Calculated results with some random noise added

Q: What does approximate HSE06 give for substitutional As on the Si site paired with substitutional Mg on the Si site in 4H-SiC [P6$_3$mc, No. 186]?
A: The donor level (+1/0) below E$_c$ is 2.65 eV.

Task: estimate the approximate HSE06 result for interstitial H paired with interstitial H in monoclinic HfO$_2$.
Answer: transition level (+2/0) above E$_v$ 3.73 eV

Task: estimate the approximate HSE06 result for substitutional N on the O site in InGaZnO$_4$ [P2/m, No. 10] (long-range-ordered alloy) (remark: N_O(+4) may not be converged).
Answer: transition level (+4/0) above E$_v$ 0.98 eV

Task: estimate the approximate HSE06 result for substitutional Cd on the Ga site paired with substitutional N on the P site in cubic GaP.
Answer: binding energy (positive if bound) for E$_F$ = E$_v$ + E$_g$/2 0.6 eV

Task: estimate the approximate HSE06 result for substitutional Ga on the Zr site paired with substitutional N on the O site in monoclinic ZrO$_2$.
Answer: binding energy (positive if bound) for E$_F$ = E$_v$ + E$_g$/2 -0.04 eV

Q: What does approximate HSE06 give for substitutional Zr on the Ga site paired with the O vacancy in monoclinic Ga$_2$O$_3$ (remark: Zr_Ga–v_O(+3) has rearranged away from the named sites)?
A: The binding energy (positive if bound) for E$_F$ = E$_v$ + E$_g$/2 is -1.04 eV.

Q: What does approximate HSE06 give for substitutional Al on the Si site paired with substitutional Mg on the Si site in β-Si$_3$N$_4$?
A: The binding energy (positive if bound) for neutral defects is 0.75 eV.

Task: estimate the approximate r2SCAN result for interstitial Ru diffusion in zinc-blende BN [F$\bar{4}$3m, No. 216] (singly positive, unpaired electrons: 1).
Answer: ΔE$_m$ for 3D migration 2.5 eV

Q: What does approximate HSE06 give for substitutional Be on the Ga site paired with substitutional Cd on the Ga site in wurtzite GaN (remark: the host may rearrange around Be_Ga–Cd_Ga(+1))?
A: The binding energy (positive if bound) for (Be$_{Ga}$–Cd$_{Ga}$) (q = +1) from Be$_{Ga}$ (q = 0) + Cd$_{Ga}$ (q = +1) is 1.26 eV.

Task: estimate the approximate HSE06 result for a substitutional Bi dopant paired with a substitutional S dopant in Si-I.
Answer: donor level (+1/0) above E$_v$ 1.07 eV